Estimates, from a fitted model

ML-estimated θ_D [kelvin]:
LuAg0.5Zn0.5Cu4: 272
Zr2Ni0.48Fe0.52: 235
VTeAs: 295
Ti3Al0.3In0.7: 390
Ni3K2P4O12Cl4: 366
ZnBaTeS4: 225
CoV3S6: 386
Ni4IrLaSi2: 342
Li2Sb0.4As0.6S3: 282
Hf1.2Ni2Sn1.8: 311
Bi2IS2: 149
OsP3: 497
CaSi(NiSb)2: 305
Cl3La5MgO16: 352
Al2.82Ga0.1Ge1.02Te2: 245
Nb2P4S15: 216